# Machine-learning estimates for possibly hypothetical materials (not calculations)

| Formula | Space group | Case | Functional | Remark | Result |
|---|---|---|---|---|---|
| YLa$_{3}$Ge$_{6}$C$_{2}$ | No. 71 | - | ML-r2SCAN | without LO-TO splitting | highest-frequency Γ mode without LO–TO splitting 911 1/cm |
| (112) SnTiO$_{4}$ surface | No. 141 | - | ML-r2SCAN | - | ionization potential (IP) 7.70 eV |
| Ti(10-10)/1L-MoSSe (Se side down) junction | - | - | ML-r2SCAN+rVV10 with HSE06 band edges | this method failed a lab check | electron Schottky barrier 1.01 eV |
| Sc$_{2}$C(01-11) (P-3m1)/AlP(111)A (F-43m) | - | - | ML-r2SCAN+rVV10 with HSE06 band edges | this method failed a lab check | electron Schottky barrier 0.43 eV |
| (100) Mo$_{3}$Er$_{2}$O$_{12}$ surface | No. 60 | - | an ML model of the study of adsorption in HSE06 (starting from r2SCAN's structures) | - | energy of hydrogen adsorption with the Heyd–Scuseria–Ernzerhof (HSE06) functional 0.77 eV |
| KZnF$_{3}$(100) (Pm-3m)/Bi$_{2}$Al$_{4}$O$_{9}$(010) (Pbam) interface | - | - | ML-r2SCAN+rVV10 with HSE06 band edges | - | valence band offset of KZnF$_{3}$ with respect to Bi$_{2}$Al$_{4}$O$_{9}$ -1.17 eV |
| Cs$_{5}$FrF$_{6}$ | No. 12 | - | ML-r2SCAN | - | electron effective mass m* 0.43 m₀ |
| a-La$_{0.38}$Nb$_{0.24}$Zr$_{0.22}$Sn$_{0.16}$O$_{x}$ | - | - | ML-r2SCAN | a learned potential made the glass | static dielectric constant 22.0 |
| (001) Au$_{2}$Mg$_{5}$Ge surface | No. 55 | - | an ML model of the study of adsorption in HSE06 (starting from r2SCAN's structures) | - | energy of carbon adsorption with the Heyd–Scuseria–Ernzerhof (HSE06) functional 3.77 eV |
| Al0.5Ga0.5As0.4375Sb0.5625/Hg0.1875Zn0.8125Te on GaSb(110) | - | - | ML-HSE06 + spin-orbit coupling | this method failed a lab check | conduction band offset of Hg$_{0.1875}$Zn$_{0.8125}$Te with respect to Al$_{0.5}$Ga$_{0.5}$As$_{0.4375}$Sb$_{0.5625}$ 0.34 eV |
| a-La$_{0.72}$In$_{0.21}$Ta$_{0.07}$O$_{x}$ | - | - | ML-r2SCAN with HSE06's shift | a learned potential made the glass; this method failed a lab check | estimated Tauc gap 4.40 eV |
| TbKS$_{2}$ | No. 166 | arsenic incorporated on the sulfur sublattice | ML-r2SCAN+rVV10 with HSE06 band edges | further charges may be stable; 4f levels left out | (1+/0) CTL above the VBM 0.83 eV |